Estimated by a model fitted to DFT

{"compound": "Li2PdO2(001)/tetragonal PbTiO3(100) interface", "method": "ML-r2SCAN+rVV10", "work of separation [J/m²]": 1.67}
{"compound": "Ba3P14(010)/Bi2MgO6(110) interface", "method": "ML-r2SCAN+rVV10", "work of separation [J/m²]": 3.02}
{"compound": "Ti5Al2C3(0001)/TaSi2(0001) interface", "method": "ML-r2SCAN+rVV10", "work of separation [J/m²]": 4.65}
{"compound": "Pt3Ge(101)/Ta2O5(100) interface", "method": "ML-r2SCAN+rVV10", "remark": "this method failed a lab check: work of separation", "work of separation [J/m²]": 1.02}